melt-quenched amorphous As0.12S0.88 was studied in an ML model of a learned potential, where its density equals 2.2 g/cm³.
amorphous Ge39Sb7Te35Se19 was studied in an ML model of a learned potential, where its density equals 5.2 g/cm³.
melt-quenched amorphous silicon strontium tantalum oxynitride (Sr/(Si+Sr+Ta) = 0.35, Ta/(Si+Sr+Ta) = 0.17, N/(N+O) = 0.12) was studied in an ML model of a learned potential, where its density equals 4.3 g/cm³.
Within an ML model of a learned potential, melt-quenched amorphous silicon lanthanum tantalum oxynitride (La/(Si+La+Ta) = 0.28, Ta/(Si+La+Ta) = 0.05, N/(N+O) = 0.3) is found to have a density of 4.2 g/cm³.
a-SiO2–MgO–TiO2 (85 mol% SiO2, 13 mol% MgO, 2 mol% TiO2) was studied in an ML model of a learned potential, where its density equals 2.2 g/cm³.
amorphous S77La23 oxynitride with 29% N was studied in an ML model of a learned potential, where its density equals 3.9 g/cm³.
Within an ML model of a learned potential, melt-quenched amorphous La0.43Si0.3Ta0.27O1.92 is found to have a density of 5.7 g/cm³.
melt-quenched amorphous Ge0.23Si0.22Se0.55 was studied in an ML model of a learned potential, where its density equals 3.8 g/cm³.
amorphous Al59Si31Ta10 oxide was studied in an ML model of a learned potential, where its density equals 3.2 g/cm³.
Within an ML model of a learned potential, melt-quenched amorphous Ga0.12Si0.07Te0.81 is found to have a density of 5.3 g/cm³.
amorphous As33S67 was studied in an ML model of a learned potential, where its density equals 2.8 g/cm³.
amorphous Si68Sr32 oxide was studied in an ML model of a learned potential, where its density equals 3.0 g/cm³.
amorphous Si92Sr8 oxide was studied in an ML model of a learned potential, where its density equals 2.4 g/cm³.
melt-quenched amorphous Si0.09Te0.82Se0.09 was studied in an ML model of a learned potential, where its density equals 5.3 g/cm³.
Within an ML model of a learned potential, melt-quenched amorphous As0.37Sb0.18Te0.15Se0.3 is found to have a density of 5.0 g/cm³.
melt-quenched amorphous Al0.42Si0.38Y0.2O1.69 was studied in an ML model of a learned potential, where its density equals 3.1 g/cm³.